Surrogate-model predictions

[ML-estimated r²SCAN+rVV10] Im-3m Li(100) on I4/mmm Mn2Au(110): separation work = 1.81 J m-2
[ML-estimated r²SCAN+rVV10] cubic CaSe(100) covered by monoclinic CuAl(11-2) (remark: this method failed a lab check: work of separation): separation work = 0.78 J m-2
[ML-estimated r²SCAN+rVV10] cubic In2O3(110) covered by face-centered cubic Ag(100) (remark: this method failed a lab check: work of separation): separation work = 1.33 J m-2
[ML-estimated r²SCAN+rVV10] tetragonal Pt2Si(100) covered by trigonal Co2AlSi2(01-11): separation work = 3.09 J m-2